Estimates, from a fitted model

# ML-estimated fundamental gap [eV]; ML-estimated highest phonon frequency [meV]
Rb<sub>0.9</sub>K<sub>0.1</sub>La<sub>2</sub>TaO<sub>6</sub> | 4.61 96.8
Ba<sub>4</sub>Nb<sub>4</sub>Ga<sub>2</sub>O<sub>17</sub> | 3.82 110
Ca<sub>0.85</sub>Hf<sub>0.15</sub>C<sub>2</sub> | 2.41 254
Ca2MgTeO6 | 4.30 95.0
Ga<sub>2</sub>SeH<sub>2</sub>SO<sub>9</sub> | 5.21 266
Rb<sub>3</sub>MoO<sub>4</sub>F | 4.60 116
La<sub>2</sub>Zr<sub>0.57</sub>Ce<sub>1.43</sub>O<sub>7</sub> | 3.26 79.0
CaEr2Te4 | 1.50 22.2
GdRhS<sub>3</sub> | 1.03 45.4
ZnCr<sub>0.34</sub>Mo<sub>0.66</sub>O<sub>4</sub> | 2.82 120
MgYb<sub>2</sub>Se<sub>3.97</sub>S<sub>0.03</sub> | 2.12 31.2
CaLa<sub>2</sub>Zn<sub>2</sub>O<sub>6</sub> | 4.19 80.4
Cs2Mn2CoCl8 | 3.90 38.1
Ba<sub>3</sub>Cu<sub>2</sub>S<sub>5</sub> | 1.74 40.0
Ba3In0.92Rh0.08S4Cl | 2.88 44.5
InTeAu | 0.66 19.1
K<sub>2</sub>TePO<sub>11</sub> | 3.52 145
SnNCl | 2.51 82.3
Ge0.06Pb0.94Se0.95S0.05 | 0.26 7.61
Ag<sub>2</sub>HgSnS<sub>4</sub> | 1.38 43.5
Zn<sub>0.32</sub>Cd<sub>0.68</sub>Se | 1.95 26.6
Sc(CuS)<sub>3</sub> | 1.14 44.5
BaLi<sub>2</sub>ZrTe<sub>4</sub> (I-42m) | 1.50 38.7
Li6Tl2Ag3I11 | 2.97 31.7
SrCaSeF | 2.71 32.1
SrHgSnSe4 (Ama2) | 2.09 30.9
PZn2GdO6 | 5.22 134
Cs<sub>3</sub>Sm<sub>1.6</sub>As<sub>0.4</sub>Br<sub>9</sub> | 3.39 25.9
InSb<sub>0.15</sub>P<sub>0.85</sub> | 0.99 40.1
RbTiO<sub>6</sub> | 3.02 130
Mn<sub>0.56</sub>Cd<sub>0.44</sub>Te | 1.94 22.7
Mg0.2Cd0.8Te | 1.84 31.6